Estimates, from a fitted model

For each compound: ML-estimated band gap [electron-volts]; ML-estimated static relative permittivity; ML-estimated Debye temperature Θ_D [kelvin]; ML-estimated room-temperature thermal conductivity [W m⁻¹ K⁻¹]
Be0.14Zn0.86O, 3.67 8.2 465 11.7
Br₉GeH₄PbRb, 3.07 9.3 125 0.425
SrBeGa₂TeSe₄, 2.27 11.3 229 0.85
CuGa₀.₆₆I₀.₃₄Te₂ (#122), 0.96 11.6 188 1.95
Na₂In₂SiSe₀.₃S₅.₇, 3.22 8.5 224 1.18
BaSrCuSb₂ (#36), 0.53 17.6 215 1.19
NiN₄, 2.37 6.3 466 14.2
Sr₃ScRhS₆, 1.60 12.9 310 1.22
Al₄Ti(SeO)₄, 1.15 17.6 341 2.29
CsHf₀.₃₄W₁.₆₆O₆, 3.46 23.5 279 1.51
Er₀.₈₅Fe₀.₁₅Cl₃, 3.27 6.5 193 1.21
AlCuLa3S7, 2.55 14.3 298 1.07
Mg₁₄Si₅S₂₄, 4.38 9.2 424 2.59
Zn0.06Mg0.94Ag2SnSe4, 1.53 9.3 180 0.67
GeS₀.₂Te₀.₈, 0.65 90 211 1.03
Ce1.2Cu0.65S2.35, 1.74 16.9 283 1.73
Bi₂O₂.₉₄S₀.₀₆, 2.90 42.5 225 1.03
CaI₁₈SeF₁₅, 1.96 7.1 122 0.76
Al₀.₇₁In₀.₂₉As₀.₄₉Sb₀.₅₁, 1.42 12.7 289 5.5
PdIn₂O₄ (#164), 1.54 11.7 363 7.0
TiS₅, 0.98 13.0 251 2.88
CaS₀.₇₆Mo₀.₂₄O₄, 4.10 8.6 419 3.00
InSiAgSe₄ (#82), 2.17 10.0 195 0.73
Ge0.95Sn0.05Se, 1.12 25.6 217 1.24
BaSeF, 2.10 9.8 230 1.52
SrMgBiCl, 1.10 13.7 218 1.65
HfRbSe3Cu, 1.08 31.9 188 0.84
RbAlH₄, 6.17 4.97 235 2.59
K₂Ag₂Sn₀.₉Ge₀.₁Se₄, 1.91 10.9 161 0.416
Ba₂Mg₀.₉₉Sr₀.₀₁SO₆, 5.71 11.3 436 2.83
AgHg₂AlTe₄ (#121), 0.67 16.2 152 0.73
Tl₁.₃Ag₀.₇ZnSnSe₄, 1.26 16.6 165 0.390